Formula, Symmetry, Theory, Remark, Result
40.8Bi2O3–59.2ZrO2 glass (mol%), -, ML-r²SCAN+rVV10, a learned potential made the glass, mass per unit volume 7.29 g/cm^3
LaPt5/GaP(100) stack, -, ML-DFT (r2SCAN), -, interfacial energy 0.36 J/m^2
MoTe2 monolayer supported on Au(110), -, ML-r²SCAN+rVV10, -, unrelaxed work of adhesion 0.91 J/m^2
BaSrLu2Nb4Bi2Te18, Cmc21, ML-HSEsol, -, static k value 24.4
amorphous Ti34Zr25Ge21Si20 oxide, -, ML-r²SCAN+rVV10, a learned potential made the glass, tensile modulus 91 GPa
MoS2 monolayer supported on TiC(100), -, ML-r²SCAN+rVV10, -, unrelaxed work of adhesion 0.47 J/m^2
C4H4O4N2, P21/c, ML-hybrid DFT (HSE06), -, estimated Eg 3.79 eV
InPSb (Sb fraction 0.125)–InAlAs (In fraction 0.1875) heterointerface (substrate: GaAs(001)), -, ML-HSE06+SOC, this method failed a lab check, valence band offset Ev(InP0.875Sb0.125) − Ev(In0.1875Al0.8125As) 0.49 eV